# Neural-network predictions (not first-principles results)

Compound  Functional  Remark  Dens. [g/cm^3]
a-B₃₃Co₁₅Fe₃₇Si₁₅  ML-DFT (r2SCAN)  a learned potential made the glass  6.60
a-MgO-TiO₂-SrO (30 mol% TiO₂ and 5 mol% SrO, balance MgO)  ML-r2SCAN+rVV10  a learned potential made the glass  3.44
amorphous In68Sn21Ga11 oxide  ML-r2SCAN+rVV10  a learned potential made the glass  6.69
a-La₇₈Se₁₉Si₃  ML-r2SCAN+rVV10  a learned potential made the glass  6.01
amorphous As18Se38Te44  ML-r2SCAN+rVV10  a learned potential made the glass  5.09
amorphous Mo76Ti16Y8  ML-DFT (r2SCAN)  a learned potential made the glass  8.46
amorphous Cr89W11 oxide  ML-r2SCAN+rVV10  a learned potential made the glass  4.24
amorphous Mg16Te73Ag11  ML-r2SCAN+rVV10  a learned potential made the glass  5.79
amorphous In51Fe37Hf12 oxide  ML-r2SCAN+rVV10  a learned potential made the glass  6.78
amorphous Y68Zn25Si7 oxide  ML-r2SCAN+rVV10  a learned potential made the glass  5.09
amorphous Co₇₂Fe₁₁Ti₁₇ alloy  ML-DFT (r2SCAN)  a learned potential made the glass  7.95
a-SnO₂-MgO-Ga₂O₃ (35.3 mol% MgO and 7 mol% Ga₂O₃, balance SnO₂)  ML-r2SCAN+rVV10  a learned potential made the glass  5.60
a-Si₀.₉₄Zr₀.₀₆OxNy (N/(N+O) = 0.45)  ML-r2SCAN+rVV10  a learned potential made the glass  2.86
amorphous Ta₂O₅/TiO₂-doped SiO₂ (14.3 mol% Ta₂O₅ and 9.1 mol% TiO₂)  ML-r2SCAN+rVV10  a learned potential made the glass  3.67
amorphous Fe₇₄Nb₅Ni₂₁ alloy  ML-DFT (r2SCAN)  a learned potential made the glass  8.01
a-Zr₀.₇₅Al₀.₂₅OxNy (N/(N+O) = 0.32)  ML-r2SCAN+rVV10  a learned potential made the glass  5.10
a-In₂O₃-GeO₂-SnO₂-ZnO (22 mol% GeO₂, 14.2 mol% SnO₂ and 6.3 mol% ZnO, balance In₂O₃)  ML-r2SCAN+rVV10  a learned potential made the glass  6.51
amorphous Si60Al31Ca9 oxynitride with 14% N  ML-r2SCAN+rVV10  a learned potential made the glass  2.65
amorphous Zn95B5 oxide  ML-r2SCAN+rVV10  a learned potential made the glass  5.35
amorphous As59Ga30Al11 oxide  ML-r2SCAN+rVV10  a learned potential made the glass  4.13
a-Al₀.₇₉Si₀.₂₁O₁.₆₀₅  ML-r2SCAN+rVV10  a learned potential made the glass  2.99
amorphous Hf62Si23Zr11La4 oxide  ML-r2SCAN+rVV10  a learned potential made the glass  7.23
a-ZrO₂-Al₂O₃-GeO₂ (26.6 mol% Al₂O₃ and 13.9 mol% GeO₂, balance ZrO₂)  ML-r2SCAN+rVV10  a learned potential made the glass  4.55
amorphous Ir oxynitride with 23% N  ML-r2SCAN+rVV10  a learned potential made the glass  9.69
a-Si₀.₈₉Hf₀.₀₆B₀.₀₅O₁.₉₇₅  ML-r2SCAN+rVV10  a learned potential made the glass  2.53
amorphous Hf39Si34Ti27 oxide  ML-r2SCAN+rVV10  a learned potential made the glass  5.41
amorphous Si56Mg19Te25  ML-r2SCAN+rVV10  a learned potential made the glass  3.57
amorphous Te48N30Ti22 oxide  ML-r2SCAN+rVV10  a learned potential made the glass  4.79
amorphous Si91Ni9 oxynitride with 20% N  ML-r2SCAN+rVV10  a learned potential made the glass  2.56
amorphous Ca71Si29 oxide  ML-r2SCAN+rVV10  a learned potential made the glass  2.93
a-Al₂O₃-SiO₂-Y₂O₃ (40 mol% SiO₂ and 15.2 mol% Y₂O₃, balance Al₂O₃)  ML-r2SCAN+rVV10  a learned potential made the glass  3.38
amorphous Ca₂₉Cu₂₃Mg₂₃P₂₅ alloy  ML-DFT (r2SCAN)  a learned potential made the glass  3.04